Crystal	Symmetry	Functional	Remark	Result
Sn$_6$AlO$_8$	Fm$\bar{3}$m, No. 225	ML-r²SCAN	-	Pugh's ratio B/G 2.31
Sr$_3$Rh$_3$Ca	Cmcm, No. 63	ML-r²SCAN	-	ħω_p (max) 2.73 eV
Rb$_3$(B$_{12}$H$_{12}$)F	R$\bar{3}$m, No. 166	ML-r²SCAN	-	average sound velocity 2.46 km/s
ScY4Te5	Immm	ML-r²SCAN	-	ε″ (interband, 0.5 eV) 14.5
MgZn$_2$IrO$_6$	R3, No. 146	ML-r²SCAN+U shifted to the HSE06 gap	-	n$_c$(589 nm) 3.62
LiY8PuAl7RhO26	P-1	ML-r²SCAN	-	ionic dielectric constant ε$_{ion}$ 14.0
Sm$_3$MnAlTe$_7$	P6$_3$, No. 173	ML-r²SCAN	-	hole effective mass along the c axis 1.17 m_e
MgTa$_2$Ti$_5$Pd$_8$	R$\bar{3}$m, No. 166	ML-r²SCAN	-	minimum plasma frequency 2.80 eV
Gd$_6$Au$_2$SeN	Fm$\bar{3}$m, No. 225	ML-r²SCAN	-	bulk modulus 80 GPa
LiSn$_3$Te$_4$	Amm2, No. 38	ML-r²SCAN+rVV10	-	DOS(E$_F$) 0.354 per eV per atom
amorphous tellurium yttrium magnesium oxide (Y/(Te+Y+Mg) = 0.39, Mg/(Te+Y+Mg) = 0.17)	-	ML-r²SCAN+rVV10	a learned potential made the glass	average nearest-neighbor bond length 2.141 Å
CrCo$_{14}$Ge	P4/mmm, No. 123	ML-r²SCAN	-	J$_s$ 1.416 T